A fitted model's guesses for possibly hypothetical materials (not first-principles results)

## (10-10) B7 Cl6 Co1 Cu1 Mo4 N7 Ni1 S8 surface [P-3]
ML-r2SCAN+rVV10 results
ionization potential: 5.4 eV

## (10-10) Li1 S7 Si1 Y3 surface [P6₃]
ML-r²SCAN results
ionization potential: 5.7 eV

## (100) Ga1 Li1 P4 Sn2 surface [I-42m]
ML-r²SCAN results
ionization potential: 5.3 eV

## (11-20) O6 Sr4 Ti1 surface [R-3c]
ML-r²SCAN results
ionization potential: 3.8 eV

## PdPtS4 [P21/c], (001) surface
ML-r2SCAN+rVV10 results
ionization potential: 5.3 eV

## (001) Hf1 O3 V1 surface [Pnma]
ML-r2SCAN+U+rVV10 results
ionization potential: 3.9 eV

## Ca2MnSn2O8 [C2/m], (100) surface
ML-r2SCAN+U results
ionization potential: 4.0 eV

## (111) Al2 Nd2 O7 Sr1 surface [Cmcm]
ML-r²SCAN results
remark: 4f levels left out
ionization potential: 5.3 eV

## BaICl [Pnma], (102) surface
ML-r2SCAN+rVV10 results
ionization potential: 6.4 eV

## (001) Al1 Ba1 O4 Sm1 surface [P2₁2₁2₁]
ML-r²SCAN results
remark: 4f levels left out
ionization potential: 4.5 eV

## Na2AlTaO5 [Cc], (010) surface
ML-r²SCAN results
ionization potential: 5.6 eV

## Ba2BeCdHg4Se8 [I-42m], (001) surface
ML-r2SCAN+rVV10 results
ionization potential: 5.7 eV

## SbPTe3 [R-3], (01-12) surface
ML-r2SCAN+rVV10 results
ionization potential: 4.8 eV

## (112) O5 S2 Sc2 Si2 surface [I4/mmm]
ML-r2SCAN+rVV10 results
ionization potential: 6.0 eV

## (110) ordered Sc₀.₁₂₅Al₀.₈₇₅N surface [Pm]
ML-r²SCAN results
ionization potential: 5.4 eV

## (10-1) B1 Se2 Te1 surface [P2₁/c]
ML-r2SCAN+rVV10 results
ionization potential: 5.2 eV

## (100) Rb4 S4 Si1 surface [P4₂/nmc]
ML-r2SCAN+rVV10 results
ionization potential: 3.7 eV

## (011) Ge2 K1 Li1 Na2 Si2 surface [Pnma]
ML-r²SCAN results
ionization potential: 3.0 eV

## BiAlTeO6 [Pna21], (010) surface
ML-r²SCAN results
ionization potential: 7.0 eV

## (101) Cr1 Fr1 S7 V1 surface [Pm]
ML-r2SCAN+rVV10 results
ionization potential: 4.3 eV

## (011) Br3 F1 Nb1 surface [Immm]
ML-r2SCAN+rVV10 results
ionization potential: 6.6 eV

## (011) Ni1 O3 P1 surface [Pnma]
ML-r2SCAN+rVV10 results
ionization potential: 6.4 eV

## (011) gamma-calcium orthogermanate surface
ML-r²SCAN results
ionization potential: 4.8 eV

## Be4TeSe3 [P213], (100) surface
ML-r2SCAN+rVV10 results
ionization potential: 6.0 eV

## (11-20) ordered Mg₀.₈Cd₀.₂Te surface [R3m]
ML-r²SCAN results
ionization potential: 5.9 eV

## (110) B8 Cd1 Mg3 O16 surface [P-4m2]
ML-r²SCAN results
ionization potential: 6.7 eV

## (100) B1 Be1 Fe1 O4 surface [I-4]
ML-r²SCAN results
ionization potential: 7.4 eV

## (100) Ag1 In1 S4 Si1 surface [Fmm2]
ML-r2SCAN+rVV10 results
ionization potential: 6.3 eV

## (001) ordered Mg₀.₅Hg₀.₅Se surface [P-4m2]
ML-r2SCAN+rVV10 results
ionization potential: 6.1 eV

## (11-20) Li1 Na1 S2 Sr1 surface [P3m1]
ML-r2SCAN+rVV10 results
ionization potential: 4.7 eV

## (100) Ga1 S8 W1 surface [P-1]
ML-r2SCAN+D4 results
ionization potential: 5.4 eV

## MgB2O4 [P21/m], (101) surface
ML-r²SCAN results
ionization potential: 6.9 eV